{"formula": "cubic Ca8HfSe13Y2", "sg": "Fm-3m, No. 225", "case": "Br-for-Se substitution", "xc": "ML-r2SCAN with HSE06 band edges", "remark": "further charges may be stable", "charge-state transition level (1+/0) under the CBM [eV]": 0.06}
{"formula": "orthorhombic Cs4K2Mg3Se12Ti3", "sg": "P212121, No. 19", "xc": "ML-r2SCAN+rVV10", "cohesive energy (E_coh) [eV atom⁻¹]": 3.86}
{"formula": "Zr7Nb10Bi2C7S13", "sg": "P4mm", "xc": "ML-DFT (r2SCAN)", "cohesive energy with SOC [eV atom⁻¹]": 6.25}
{"formula": "tetragonal Au4In4W", "sg": "I4/mmm, No. 139", "xc": "ML-DFT (r2SCAN)", "absorptive part of the interband relative permittivity at 1.5 eV": 36.2}
{"formula": "SrZrGeO5", "sg": "C2/c", "xc": "ML-DFT (r2SCAN)", "single-crystal elastic constant C13 [GPa]": 57}
{"formula": "orthorhombic O4SnSr2", "sg": "Cmmm, No. 65", "case": "temp. 300 K", "xc": "ML-DFT (r2SCAN)", "frequency at 50% cumulative lattice thermal conductivity [cm-1]": 66.6}
{"formula": "C2H3GdO5", "sg": "I-42d", "xc": "ML-r2SCAN+rVV10", "ΔE to next CB [eV]": 0.00}
{"formula": "orthorhombic Br2HILi4", "sg": "P212121, No. 19", "xc": "ML-r2SCAN+rVV10 shifted to the HSE06 gap", "predicted absorption onset energy minus bandgap [eV]": 0.124}
{"formula": "monoclinic Br4I2K2Ti", "sg": "C2/m, No. 12", "xc": "ML-r2SCAN+SOC", "r2SCAN-calculated gap including spin-orbit effects [eV]": 1.31}
{"formula": "orthorhombic BBi3Li2Na6O10", "sg": "Pca21, No. 29", "case": "(010) slab", "xc": "ML-DFT (r2SCAN)", "energy of occupied surface states above the valence band maximum [eV]": 0.346}
{"formula": "monoclinic Ni2Sb2ScY", "sg": "Pm, No. 6", "case": "interstitial Sb", "xc": "ML-DD-RSH-CAM", "remark": "further charges may be stable", "charge-state transition level (1+/0) under the CBM [eV]": 0.13}
{"formula": "monoclinic F4Nb4O9Tl2", "sg": "P21, No. 4", "xc": "ML-r2SCAN+rVV10 and r2SCAN", "max. longitudinal piezo coefficient d [pC/N]": 27.1}
{"formula": "trigonal Mo3Pb2Se14W3", "sg": "P3m1, No. 156", "case": "Se on the W site", "xc": "ML-DD-RSH-CAM", "remark": "further charges may be stable", "charge-state transition level (0/1-) under the CBM [eV]": 0.58}
{"formula": "trigonal BaO6SiTe", "sg": "P-31c, No. 163", "case": "temp. 300 K", "xc": "ML-DFT (r2SCAN)", "Cv-weighted anharmonic phonon linewidth as % of frequency": 0.97}
{"formula": "cubic ordered In0.875Al0.125P", "sg": "F-43m, No. 216", "xc": "ML-DFT (r2SCAN)", "average phonon frequency ⟨ω⟩ [cm-1]": 217}
{"formula": "Ca6Al2In4Au3", "sg": "R-3m", "xc": "ML-DFT (r2SCAN)", "absorptive part of the interband relative permittivity at 0.75 eV": 37.7}
{"formula": "ScHf2Zr7", "sg": "Immm", "xc": "ML-DFT (r2SCAN)", "single-crystal elastic constant C44 [GPa]": 47.2}
{"formula": "Gd2Cl3", "sg": "C2/m", "xc": "ML-r2SCAN+SOC", "r2SCAN-calculated gap including spin-orbit effects [eV]": 0.78}
{"formula": "Zn2BiO3", "sg": "Immm", "xc": "ML-DFT (r2SCAN)", "magnetic moment [μB per atom]": 0.000}
{"formula": "orthorhombic GeSe4Sm6Te10", "sg": "C2221, No. 20", "case": "temp. 300 K", "xc": "ML-r2SCAN+rVV10", "percentage of the inverse lifetime of heat-carrying phonons due to four-phonon collisions": 10.7}
{"formula": "orthorhombic NiPd9Pt10Sr", "sg": "C222, No. 21", "xc": "ML-DFT (r2SCAN)", "cohesive energy (E_coh) [eV atom⁻¹]": 4.94}
{"formula": "trigonal Cl6In5Li", "sg": "P-3c1, No. 165", "xc": "ML-r2SCAN+rVV10 shifted to the HSE06 gap", "direct-transition absorption onset at α = 10 × 10⁴ cm⁻¹ [eV]": 2.42}
{"formula": "triclinic Ca3O4P2Se4", "sg": "P-1, No. 2", "xc": "ML-DFT (r2SCAN)", "largest phonon band gap [cm-1]": 268}
{"formula": "Li6MnTl3B3S13", "sg": "P3", "xc": "ML-DFT (r2SCAN)", "predicted direct band gap with SOC [eV]": 1.31}